Estimates for ideal, clean interfaces

C15 YNi₂(100) on top of orthorhombic Cr₃C₂(100) | ML-estimated r2SCAN+rVV10 | work of separation W_sep 3.8 J m⁻²